Values estimated by a neural network for known or invented materials.

Crystal  Space group  System  Functional  Remark  Result
AlGaAs (Al content 50%)/In0.1875Al0.8125As0.75Sb0.25 interface on AlAs(001)  -  -  ML-HSE06 with spin–orbit coupling  this method failed a lab check  ΔEc (In0.1875Al0.8125As0.75Sb0.25 relative to Al0.5Ga0.5As) -0.27 eV
Ho3AlC3  Pmma  -  ML-r²SCAN  -  B0 96 GPa
slaked lime (Ca(OH)2)  R3, #146  -  ML-r²SCAN  -  predicted band gap 5.27 eV
Y8In7PtO24  P-1, #2  -  ML-r²SCAN0  -  predicted band gap 3.62 eV
SrF2  Pbcn  (001) surface, from the bulk band edges  ML-HSE  -  VBM depth below vacuum 8.65 eV
(2 1 1) BeGeN2 surface  I-42d, #122  from the bulk band edges  ML-r²SCAN  -  VBM depth below vacuum 6.63 eV
GaAs (001) contacted by ScSe  -  -  ML-r²SCAN with HSE06 band edges  this method failed a lab check  n-type SBH 0.68 eV
CdS/SiGe (Ge content 9.375%) interface on Si(110)  -  -  ML-HSE06 with spin–orbit coupling  this method failed a lab check  ΔEc (Si0.90625Ge0.09375 relative to CdS) 0.38 eV
ScNi4V8  I4/mmm, #139  -  ML-r²SCAN  -  predicted band gap 0.00 eV
BaLaVO5  Cm, #8  -  ML-r²SCAN  -  enthalpy of formation -3.23 eV atom⁻¹
In0.1875Al0.125Ga0.6875As/In0.25Ga0.75As0.125P0.875 interface on InP(001)  -  -  ML-HSE06 with spin–orbit coupling  this method failed a lab check  ΔEv (In0.1875Al0.125Ga0.6875As relative to In0.25Ga0.75As0.125P0.875) 0.13 eV
In0.4375Al0.375Ga0.1875As/Hg0.0625Cd0.9375S on InP(001)  -  -  ML-HSE06 with spin–orbit coupling  this method failed a lab check  ΔEc (Hg0.0625Cd0.9375S relative to In0.4375Al0.375Ga0.1875As) -0.42 eV